Estimated by a model fitted to DFT

compound; method; remark; work of separation [J/m²]
film of L12 NbRh3(111) on rhombohedral NdAlO3(10-11); ML-predicted r2SCAN+rVV10; this method failed a lab check: work of separation; 1.63
film of cubic NbC(100) on rhombohedral RbLuSe2(11-20); ML-predicted r2SCAN+rVV10; this method failed a lab check: work of separation; 0.62
film of orthorhombic PtSi(101) on orthorhombic SrCaGe(001); ML-predicted r2SCAN+rVV10; this method failed a lab check: work of separation; 1.99
P4/nmm CaHI(001) on P42/nmc ZrO2(001); ML-predicted r2SCAN+rVV10; -; 0.24
film of cubic LuRh2(110) on cubic HfB12(110); ML-predicted r2SCAN+rVV10; -; 5.26
film of orthorhombic PtGe2(010) on B1 KF(100); ML-predicted r2SCAN+rVV10; this method failed a lab check: work of separation; 0.29
Be(0001) on Ga2O3(11−20) (corundum structure); ML-predicted r2SCAN+rVV10; this method failed a lab check: a work of adhesion's change between two substrates; 2.26
film of hexagonal Mo2GaC(0001) on cubic PbSe(100); ML-predicted r2SCAN+rVV10; this method failed a lab check: work of separation; 2.8
film of cubic CoAl(100) on InSe(0001) (P-6m2); ML-predicted r2SCAN+rVV10; this method failed a lab check: work of separation; 2.08
film of tetragonal Ta3B2(100) on CsCl-type YAg(110); ML-predicted r2SCAN+rVV10; -; 2.98
Ibam Ti6Ge5(010) on Pm-3m YbHg(100); ML-predicted r2SCAN+rVV10; -; 2.33
film of cubic YB12(100) on cubic La(100); ML-predicted r2SCAN+rVV10; -; 3.39
film of hexagonal TiB2(10-11) on hexagonal SrAg5(10-10); ML-predicted r2SCAN+rVV10; -; 1.97
film of tetragonal CuInSe2(103) on cubic CsAu(110); ML-predicted r2SCAN+rVV10; -; 0.61
film of tetragonal CdAs2(110) on orthorhombic CsCuO(110); ML-predicted r2SCAN+rVV10; -; 0.84
film of hexagonal MoN(11-20) on cubic SrTl(110); ML-predicted r2SCAN+rVV10; -; 2.02
Cmce Ga(111) on Immm Rb2PtS2(011); ML-predicted r2SCAN+rVV10; this method failed a lab check: work of separation; 0.59
film of tetragonal Bi2O2Se(103) on cubic PbS(110); ML-predicted r2SCAN+rVV10; -; 0.61
film of cubic SrTl(100) on full-Heusler Co2FeAl(100); ML-predicted r2SCAN+rVV10; -; 3.04
film of trigonal HfTe2(0001) on tetragonal Ta5Si3(110); ML-predicted r2SCAN+rVV10; -; 1.56
P63/mmc Ti3Al(0001) on Fm-3m SrCl2(111); ML-predicted r2SCAN+rVV10; this method failed a lab check: work of separation; 0.74
film of γ-Ni(100) on orthorhombic Cu3Sn(001); ML-predicted r2SCAN+rVV10; -; 3.13
P4/mmm TiAl(110) on Cmcm YGe(001); ML-predicted r2SCAN+rVV10; -; 2.06
film of orthorhombic SrBi2Ta2O9(100) on cubic MgAl2O4(110); ML-predicted r2SCAN+rVV10; -; 2.11